{"compound": "Sr2InTeO6", "space_group": "P4/mmm", "method": "ML-hybrid DFT (HSE06)", "predicted band gap [eV]": 0.00}
{"compound": "film of cubic Pd₃Sn(110) on orthorhombic Ba₂ZnBi₂(010)", "method": "ML-r2SCAN+rVV10 with HSE06 band edges", "remark": "this method failed a lab check", "electron barrier [eV]": 0.21}
{"compound": "film of Re₃Si on a-SiO₂", "method": "ML-DFT (r2SCAN)", "remark": "a learned potential made the glass; this method failed a lab check", "effective work function [eV]": 4.40}
{"compound": "hafnium niobium carbide (Hf₄NbC₄)", "space_group": "I4/m, #87", "method": "ML-DFT (r2SCAN)", "predicted band gap [eV]": 0.00}
{"compound": "disodium tellurate (Na₂TeO₄)", "space_group": "P4₁22, #91", "method": "ML-DFT (r2SCAN)", "mean electron effective mass [electron masses]": 0.52}
{"compound": "SrGa2F8", "space_group": "C2", "system": "at 300 K", "method": "ML-r2SCAN+U", "isotopically pure lattice thermal conductivity [W/(m K)]": 1.48}
{"compound": "LiAgSiS3", "space_group": "P21/c", "method": "ML-r2SCAN+rVV10", "mean linear thermal expansion at 300 K [ppm/K]": 17.4}
{"compound": "nickel copper antimonide (NiCu₄Sb)", "space_group": "P2₁/m, #11", "method": "ML-DFT (r2SCAN)", "bulk modulus [GPa]": 137}
{"compound": "cubic lead sulfide (100) with a tetragonal niobium phosphide (101) overlayer", "method": "ML-r2SCAN+rVV10", "remark": "this method failed a lab check", "work of separation [J/m²]": 1.43}
{"compound": "zinc silver tin fluoride (Zn₂AgSn₄F₁₄)", "space_group": "R3̄, #148", "method": "ML-hybrid DFT (HSE06)", "electronic permittivity": 3.00}
{"compound": "I41/amd ScVO4(100) on P-62m Pd2Si(10-10)", "method": "ML-r2SCAN+rVV10", "remark": "this method failed a lab check", "work of separation [J/m²]": 1.10}
{"compound": "a-Y₀.₅₁Si₀.₄₂Mg₀.₀₇O₁.₆₈", "method": "ML-r2SCAN+rVV10", "remark": "a learned potential made the glass", "density [g/cm³]": 4.04}
{"compound": "TlSbCaF₆", "space_group": "P2₁/m, #11", "method": "ML-hybrid DFT (HSE06)", "predicted band gap [eV]": 5.33}
{"compound": "NaVP₄O₁₂", "space_group": "C2/c, #15", "method": "ML-r2SCAN+U and HSE06", "electronic permittivity": 2.49}
{"compound": "strontium zinc selenide (SrZnSe₂)", "space_group": "I4̄2d, #122", "system": "(102) slab, from the bulk band edges", "method": "ML-r2SCAN+rVV10", "ionization potential [eV]": 4.97}
{"compound": "Cs₇KAc₄Bi₄S₁₆", "space_group": "P2/m, #10", "system": "(100) slab", "method": "ML-r2SCAN+rVV10", "ionization potential [eV]": 3.68}
{"compound": "Pd in hcp Co at 450 K", "method": "ML-DFT (r2SCAN)", "free energy of segregation to grain boundaries [eV]": -0.26}
{"compound": "scandium nickel silicide (ScNiSi)", "space_group": "P6̄m2, #187", "method": "ML-DFT (r2SCAN)", "formation energy [eV per atom]": -0.84}
{"compound": "Mg3Ni20Se6", "space_group": "Fm-3m", "system": "Mg and Ni on each other's sites, charge: 0", "method": "ML-DFT (r2SCAN)", "energy to exchange two nearby atoms [eV]": 0.76}
{"compound": "BaSrCa₅Bi₂VO₆", "space_group": "Cmcm, #63", "method": "ML-DFT (r2SCAN)", "shear modulus [GPa]": 39.0}
{"compound": "yttrium tantalum nitride (YTa₄N)", "space_group": "C2/c, #15", "system": "(111) slab", "method": "ML-DFT (r2SCAN)", "adsorption energy of H by r2SCAN [eV]": -1.28}
{"compound": "Al₀.₃₇₅Ga₀.₆₂₅As₀.₄₃₇₅P₀.₅₆₂₅/GaAs₁₋ₓPₓ (x = 0.4375), coherently strained to (001)-oriented InP", "method": "ML-HSE06 + spin-orbit coupling", "remark": "this method failed a lab check", "electron barrier from the first layer into the second [eV]": -0.06}
{"compound": "Na4CaCdSn2Se8", "space_group": "I-42m", "method": "ML-r2SCAN+rVV10", "hole mass [m_e]": 1.29}
{"compound": "barium lead zirconium oxide (BaPbZr₂O₆)", "space_group": "I4mm, #107", "method": "ML-r2SCANh", "predicted band gap [eV]": 4.24}